In place of calculations or measurements, all entries below give a machine-learned model's estimate of what the named method would yield. Some random noise has been added.

ML-r²SCAN segregation energy for a single Zn atom replacing Si at the plane of contact between EuSi2 and Si(110) (remark: an idealized interface): -2.0 eV.
The dopant segregation energy that ML-r²SCAN assigns to N at a site normally held by Si at the interface of Si(110) with an overlayer of Mo3Ga (remark: an idealized interface) is -2.52 eV.
Next is a pair made of a fluorine dopant on a germanium site and a hafnium interstitial defect in zinc-blende Si0.5Ge0.5 (compositionally ordered alloy), where ML-HSE puts the binding energy (positive if they attract) (between neutral defects) at 2.8 eV.
The value we adopt for the ML-r²SCAN best-site segregation energy (interface minus semiconductor interior) of interstitial Pd at the interface that SiGe(110) forms with Gd (remark: an idealized interface) is about -3.1 eV.
What does ML-r²SCAN give for the impurity-modified work of separation of the In(101)/Al-terminated Ta2AlC(0001) interface after the addition of 6.1e14 atoms/cm² of N (remark: not checked against measurements)? 0.8 J m⁻².
The entry for TiAl(101) on AlF3(01-12) with 6.9 atoms/nm² of O where the two meet (remark: this method failed a lab check: a work of adhesion's change between two substrates) records the ML-r2SCAN+rVV10 impurity-modified work of separation as 0.5 J m⁻².
For one Na atom in an interstitial position at the interface that SiGe(100) forms with Cr (remark: an idealized interface), we find the ML-r²SCAN interface segregation energy to be -1.9 eV.
ML-r²SCAN puts the best-site segregation energy (interface minus semiconductor interior) for the N interstitial sitting between the Bi film and the Si(100) surface (remark: an idealized interface) at about -1.9 eV.
Q: What is the ML-HSE interstitial binding energy (relative to the existing neutral cluster and a distant neutral interstitial, positive if bound) for the defect in diamond cubic silicon made by adding one Fe atom in an interstitial position to a vacant site bordered by two In in substitutional positions? A: 2.2 eV.
Entry for Zn substituting for Si in the interfacial region of Pt2Ge/Si(111) (remark: an idealized interface): ML-r²SCAN dopant segregation energy = about -1.91 eV.
In the case of the hydrogen-magnesium pair (H_Ge–Mg_Si) in zincblende Si0.5Ge0.5 (F-43m, alloy with ordered site occupancy), the pairing energy (positive = bound) for neutral defects from ML-HSE is 2.2 eV.
The table lists the ML-HSE binding energy E_b for neutral pair from neutral constituents (isolated defects minus complex) for the Fe_Si-Vac_Ge associate in zinc-blende GeSi (an ordered alloy) as 1.9 eV.
If ML-HSE is used for a vacancy of Te next to interstitial W in ZnTe (F-43m), the resulting pairing energy (neutral defects, energy cost of separating the pair) is 1.60 eV.
The ML-HSE data give the E_bind (energy released on pairing) for neutral pair from neutral constituents for interstitial Fe next to interstitial Ru in zinc-blende SiGe (F-43m, an ordered alloy) as about 0.6 eV.
